Estimates for ideal, clean interfaces

With surrogate r2SCAN+rVV10, we obtain for PtGe<sub>2</sub>(010) [Pnnm] grown on WC(10-11) [P-6m2] an interfacial work of separation of 3.03 J/m².
Calculations on WB(001) [I4<sub>1</sub>/amd] grown on BaTe(100) [Fm-3m] with surrogate r2SCAN+rVV10 (remark: this method failed a lab check: work of separation) yield an interfacial work of separation of 0.89 J/m².
Calculations on Ti<sub>3</sub>AlN(110) [Pm-3m] grown on PtAs<sub>2</sub>(100) [Pa-3] with surrogate r2SCAN+rVV10 (remark: this method failed a lab check: work of separation) yield an interfacial work of separation of 3.46 J/m².
Calculations on TaGe<sub>2</sub>(0001) [P6<sub>2</sub>22] grown on NaF(100) [Fm-3m] with surrogate r2SCAN+rVV10 (remark: this method failed a lab check: work of separation) yield an interfacial work of separation of 0.6 J/m².
Calculations on GeAsSe(001) [Pnna] grown on Ar(100) [Fm-3m] with surrogate r2SCAN+rVV10 yield an interfacial work of separation of 0.16 J/m².
With surrogate r2SCAN+rVV10, we obtain for CaSe(100) [Fm-3m] grown on LaSF(101) [P4/nmm] an interfacial work of separation of 0.92 J/m².
Calculations on Pm-3m Ni3Ge(100) on I4/mmm Gd2BiO2(101) with surrogate r2SCAN+rVV10 yield an interfacial work of separation of 2.21 J/m².
Calculations on ScS(100) [Fm-3m] grown on BaMg<sub>2</sub>P<sub>2</sub>(0001) [P-3m1] with surrogate r2SCAN+rVV10 (remark: this method failed a lab check: work of separation) yield an interfacial work of separation of 0.83 J/m².
With surrogate r2SCAN+rVV10, we obtain for P-3m1 MgBe2N2(0001) on F-43m BeTe(111)B an interfacial work of separation of 0.76 J/m².
Calculations on Pt<sub>2</sub>Si(101) [I4/mmm] grown on YNi<sub>2</sub>(110) [Fd-3m] with surrogate r2SCAN+rVV10 yield an interfacial work of separation of 3.92 J/m².
Calculations on TiRe(110) [Pm-3m] grown on BaGeO<sub>3</sub>(001) [P2<sub>1</sub>2<sub>1</sub>2<sub>1</sub>] with surrogate r2SCAN+rVV10 (remark: this method failed a lab check: work of separation) yield an interfacial work of separation of 1.04 J/m².
With surrogate r2SCAN+rVV10, we obtain for Im-3m Ta(110) on Aem2 Bi2TeO5(100) (remark: this method failed a lab check: work of separation) an interfacial work of separation of 3.62 J/m².